Machine-learning estimates, not calculations

With ML-estimated r²SCAN+rVV10, we obtain for a cubic SiGe(110)/trigonal La2O2Se(0001) junction an interfacial work of separation of 0.9 J/m2.

Calculations on Fm-3m Rh2P(100) on Fd-3m La2Sn2O7(100) with ML-estimated r²SCAN+rVV10 (remark: this method failed a lab check: work of separation) yield an interfacial work of separation of 1.2 J/m2.

Calculations on a hexagonal YB2(10-11)/cubic Rb2S(111) junction with ML-estimated r²SCAN+rVV10 (remark: this method failed a lab check: work of separation) yield an interfacial work of separation of 0.7 J/m2.

Calculations on a δ-Ni2Si(001)/monoclinic Pd5B2(201) junction with ML-estimated r²SCAN+rVV10 yield an interfacial work of separation of 3.7 J/m2.

Calculations on a tetragonal ZrS(001)/cubic SrS(100) junction with ML-estimated r²SCAN+rVV10 (remark: this method failed a lab check: work of separation) yield an interfacial work of separation of 0.4 J/m2.

Calculations on P63/mmc Tc(0001) on P-3m1 Sb2Te(0001) with ML-estimated r²SCAN+rVV10 yield an interfacial work of separation of 1.9 J/m2.

With ML-estimated r²SCAN+rVV10, we obtain for a monoclinic Nb6C5(110)/cubic ThN(100) junction an interfacial work of separation of 2.3 J/m2.

Calculations on a tetragonal FeNi(001)/orthorhombic SrCO3(101) junction with ML-estimated r²SCAN+rVV10 (remark: this method failed a lab check: work of separation) yield an interfacial work of separation of 0.5 J/m2.

With ML-estimated r²SCAN+rVV10, we obtain for Zn(0001)/CdF2(111) (remark: this method failed a lab check: a work of adhesion's change between two substrates) an interfacial work of separation of 0.7 J/m2.

With ML-estimated r²SCAN+rVV10, we obtain for a rhombohedral GeSb2Te4(0001)/tetragonal CuGaS2(110) junction an interfacial work of separation of 0.3 J/m2.

With ML-estimated r²SCAN+rVV10, we obtain for Pbam Ru5Si3(100) on P-6m2 TaN(11-20) an interfacial work of separation of 4.2 J/m2.

Calculations on an A15 Nb3Te(110)/hexagonal Pt2B(0001) junction with ML-estimated r²SCAN+rVV10 yield an interfacial work of separation of 4.7 J/m2.

With ML-estimated r²SCAN+rVV10, we obtain for P63/mmc AuSn(10-10) on P-3m1 La2O3(0001) (remark: this method failed a lab check: work of separation) an interfacial work of separation of 0.6 J/m2.

Calculations on Pm-3m PaIr3(111) on P63/mmc Ti2GaN(0001) with ML-estimated r²SCAN+rVV10 yield an interfacial work of separation of 5.8 J/m2.

Calculations on a hexagonal Ni3N(0001)/hexagonal PtSb(10-11) junction with ML-estimated r²SCAN+rVV10 yield an interfacial work of separation of 3 J/m2.

Calculations on a hexagonal Tc(0001)/hexagonal ZnS(0001)B junction with ML-estimated r²SCAN+rVV10 (remark: this method failed a lab check: work of separation) yield an interfacial work of separation of 2.4 J/m2.

Calculations on Fd-3m LaMg2(110) on P6222 CrSi2(10-10) with ML-estimated r²SCAN+rVV10 (remark: this method failed a lab check: work of separation) yield an interfacial work of separation of 3.1 J/m2.

Calculations on a fcc Pb(111)/monoclinic CuAl(001) junction with ML-estimated r²SCAN+rVV10 yield an interfacial work of separation of 1.8 J/m2.

With ML-estimated r²SCAN+rVV10, we obtain for a MAX-phase V2GaC(0001)/tetragonal Y2BiO2(001) junction an interfacial work of separation of 3 J/m2.

Calculations on a cubic FeNi3(111)/hexagonal Li3P(0001) junction with ML-estimated r²SCAN+rVV10 (remark: this method failed a lab check: work of separation) yield an interfacial work of separation of 1.5 J/m2.

With ML-estimated r²SCAN+rVV10, we obtain for an orthorhombic KAuO2(010)/tetragonal CdSnAs2(100) junction an interfacial work of separation of 0.2 J/m2.

With ML-estimated r²SCAN+rVV10, we obtain for a fcc Ag(100)/skutterudite IrAs3(100) junction (remark: this method failed a lab check: work of separation) an interfacial work of separation of 1.4 J/m2.

With ML-estimated r²SCAN+rVV10, we obtain for a C15 YNi2(110)/fcc Al(111) junction an interfacial work of separation of 3.7 J/m2.

With ML-estimated r²SCAN+rVV10, we obtain for Fm-3m ZrC(100) on C2/m Hf2Te(001) an interfacial work of separation of 1.3 J/m2.